Q: What does ML-r²SCAN give for LiNbTeO6 (space group P-421m)?
A: The distance to the next valence band is 0.08 eV.

Q: What does ML-r2SCAN+rVV10 give for rhombohedral Li2CeI6 (space group R-3)?
A: The distance to the next valence band is 0.00 eV.

Q: What does ML-r2SCAN+rVV10 give for orthorhombic SrGa4S7 (space group Pmn21)?
A: The distance to the next valence band is 0.00 eV.

Task: estimate the ML-r2SCAN+rVV10 result for triclinic C14H21MgO4 (space group P-1).
Answer: distance to the next valence band 0.22 eV

Q: What does ML-r2SCAN+rVV10 give for monoclinic Cs2NpSe3 (space group C2/m)?
A: The distance to the next valence band is 0.01 eV.

Task: estimate the ML-r2SCAN+rVV10 result for K3PaSe8 (space group I-42m).
Answer: distance to the next valence band 0.35 eV

Q: What does ML-r2SCAN+rVV10 give for monoclinic Sr2ZnSbAs (space group P21/m)?
A: The distance to the next valence band is 0.60 eV.

Q: What does ML-r²SCAN give for K2RaCd2InSbO8 (space group P-1)?
A: The distance to the next valence band is 0.03 eV.

Task: estimate the ML-r²SCAN result for monoclinic Er2SeSO (space group P21/m).
Answer: distance to the next valence band 0.24 eV

Q: What does ML-r2SCAN+rVV10 give for matlockite-type BaHCl?
A: The distance to the next valence band is 0.33 eV.

Task: estimate the ML-r2SCAN+rVV10 result for rhombohedral GeSiAs2 (space group R3m).
Answer: distance to the next valence band 1.19 eV

Task: estimate the ML-r²SCAN result for tetragonal Na3RbSe2 (space group P-4m2).
Answer: distance to the next valence band 0.00 eV

Task: estimate the ML-r2SCAN+rVV10 result for Rb2CaEuBi2 (space group P-4m2).
Answer: distance to the next valence band 0.00 eV

Q: What does ML-r2SCAN+rVV10 give for cubic C12Ag30O24Sm2 (space group F-43m)?
A: The distance to the next valence band is 0.00 eV.

Q: What does ML-r2SCAN+rVV10 give for monoclinic SrAl2Cl8 (space group C2)?
A: The distance to the next valence band is 0.02 eV.

Task: estimate the ML-r²SCAN result for trigonal NaBaAgH4 (space group P31m).
Answer: distance to the next valence band 0.24 eV

Task: estimate the ML-r²SCAN result for Rb2PbW3O12 (space group P1).
Answer: distance to the next valence band 0.07 eV

Task: estimate the ML-r²SCAN result for monoclinic Sc3O4Br (space group P21/m).
Answer: distance to the next valence band 0.01 eV

Q: What does ML-r²SCAN give for Ra2TbSbO6 (space group Fm-3m)?
A: The distance to the next valence band is 0.00 eV.

Q: What does ML-r2SCAN+rVV10 give for K3RbTe2 (space group P-4m2)?
A: The distance to the next valence band is 0.00 eV.

Task: estimate the ML-r2SCAN+rVV10 result for monoclinic Rb2Li3Br5 (space group C2/m).
Answer: distance to the next valence band 0.04 eV

Q: What does ML-r²SCAN give for monoclinic Ca3Be3Cu2W2F28 (space group Pm)?
A: The distance to the next valence band is 0.01 eV.

Task: estimate the ML-r²SCAN result for orthorhombic MgP6N12H4 (space group Fmm2).
Answer: distance to the next valence band 0.01 eV

Q: What does ML-r2SCAN+rVV10 give for orthorhombic Y3AlSe6 (space group Cmc21)?
A: The distance to the next valence band is 0.06 eV.

Task: estimate the ML-r²SCAN result for rhombohedral CsTl2Ga3F12 (space group R-3m).
Answer: distance to the next valence band 0.02 eV

Task: estimate the ML-r2SCAN+rVV10 result for C2H5BrN6GeS (space group P21/c).
Answer: distance to the next valence band 0.00 eV

Q: What does ML-r2SCAN+rVV10 give for rhombohedral Na3Np2TcCl17 (space group R-3)?
A: The distance to the next valence band is 0.01 eV.

Q: What does ML-r²SCAN give for monoclinic Pb3Zr2HfO9 (space group P2)?
A: The distance to the next valence band is 0.06 eV.

Q: What does ML-r2SCAN+U give for orthorhombic BeAlCrO4 (space group Pnma)?
A: The distance to the next valence band is 0.00 eV.

Task: estimate the ML-r2SCAN+rVV10 result for triclinic ZrTl2C8Br5N2F5 (space group P-1).
Answer: distance to the next valence band 0.12 eV

Task: estimate the ML-r²SCAN result for Pb5Sb3O12F (space group P63/m).
Answer: distance to the next valence band 0.00 eV

Q: What does ML-r2SCAN+rVV10 give for triclinic Ac20B2H26PbSe2O7 (space group P1)?
A: The distance to the next valence band is 0.25 eV.